Estimates for ideal, clean interfaces

We ran ML-estimated r2SCAN+rVV10 on tetragonal Cu2CdSiTe4 (103) grown on trigonal Tm2O2S (0001) and found that its work of separation is 0.5 J/m². When trigonal Sb2Te (0001) grown on orthorhombic CoGe2 (201) is calculated with ML-estimated r2SCAN+rVV10, the work of separation is 0.97 J/m².